compound & space group & system & functional & remark & result \\
\hline
TaIrMoS7 & C2/m, #12 & (201) face & ML-r2SCAN+D4 & - & WF 5.73 eV \\
TaB on AlN(10-10) & - & - & ML-r2SCAN with HSE06 band edges & this method failed a lab check & φ_Bn 2.60 eV \\
Pr0.8Be0.2O0.85N0.37/InP interface & - & - & ML-r2SCAN with hybrid band edges & a learned potential made the glass; this method failed a lab check; 4f levels left out & ΔE_c (barrier for electrons) 1.53 eV \\
P4/mbm KAlF4(001) on P-3m1 Hf2N2S(01-11) & - & - & ML-r2SCAN+rVV10 with HSE06 band edges & - & valence band offset of the film with respect to the substrate -2.75 eV \\
Pnma Ca2Sn(100) on Fd-3m Si(100), fit 2 & - & - & ML-r2SCAN+rVV10 & this method failed a lab check & work of separation W_sep 1.71 J/m2 \\
SrGd5W2O12Cl5 & P-1 & (100) surface & ML-r2SCAN+rVV10 & - & valence band maximum below the vacuum level 7.27 eV \\
NiZr2O5 & C2/m, #12 & - & ML-r2SCAN & - & estimated band gap E_g 2.00 eV \\
Al2O3 covered by PdSi3 & - & - & ML-r2SCAN & a learned potential made the glass; this method failed a lab check & metal gate effective work function 4.08 eV \\
GdO(OH) & P21/m & (100) surface & an ML model of the study of adsorption in HSE06+D4 (starting from r2SCAN's structures) & - & hydrogen adsorption energy E_ads at the HSE06-D4 level 1.26 eV \\
LiGeSeS & C2/m, #12 & - & ML-HSE06 with spin-orbit coupling where it matters, averaged at 300 K, over all directions & - & ⟨m_h*⟩ (HSE06) 0.73 m0 \\
a-Si62H27N11 (density 2.341 g/cm³) & - & - & ML-r2SCAN+rVV10 & a learned potential made the glass & Young's modulus E 106 GPa \\
Pa2PuO7 & R-3m, #166 & - & ML-HSE06 & - & estimated band gap E_g 2.94 eV \\
V2AlC(0001) on top of NdHg(110) & - & - & ML-r2SCAN+rVV10 & this method failed a lab check & work of separation W_sep 3.02 J/m2 \\
ZrO2 covered by crystalline Hf3TiC4 & - & - & ML-r2SCAN & a learned potential made the glass & W_sep (unrelaxed) 2.12 J/m2 \\
RbK2InBi2 & Ibam, #72 & - & ML-r2SCAN+rVV10 & - & average electron effective mass 0.105 m0 \\
ScTe4As2Se & R3m, #160 & - & ML-HSE06 & - & estimated band gap E_g 0.00 eV \\
a-Sr0.76Lu0.24O0.886N0.156 & - & - & ML-r2SCAN & a learned potential made the glass & ε_s 14.8 \\
As4Se3S3 & Pmc2_1, #26 & - & ML-DD-RSH-CAM with spin-orbit coupling & - & estimated band gap E_g 1.18 eV \\
a-Ta0.53Sc0.36Ti0.11O1.595N0.327 & - & - & ML-HSE06 & a learned potential made the glass & estimated gap with tail states 3.68 eV \\
As2S3 & P2/c & (001) surface & ML-r2SCAN+rVV10 & - & valence band maximum below the vacuum level 5.91 eV \\
Zn2Sc2O5 & Pca2_1, #29 & - & ML-r2SCAN & - & K_0 158 GPa \\
Al3O & R-3m, #166 & (11-23) face & ML-r2SCAN+rVV10 & - & WF 4.02 eV \\
CsHoMgTe3 & Cmcm, #63 & Li on the Mg site & ML-HSE06 & further charges may be stable; 4f levels left out & E(0/−) - E_VBM 0.18 eV \\
YP & Fm-3m & - & ML-r2SCAN+rVV10 & - & K_0 91 GPa \\